Machine-learning estimates for real and hypothetical materials:

At the ML-r²SCAN with HSE06's shift level, amorphous Ge–Si–Te (23 at.% Ge, 44 at.% Si and 33 at.% Te) (remark: a learned potential made the glass; this method failed a lab check) shows a predicted optical band gap (Tauc) of 0.74 eV.

At the ML-r²SCAN with HSE06's shift level, amorphous Hf-Si-O-N (cation ratio Hf:Si = 76:24, N/(N+O) = 0.23) (remark: a learned potential made the glass; this method failed a lab check) shows a predicted optical band gap (Tauc) of 4.13 eV.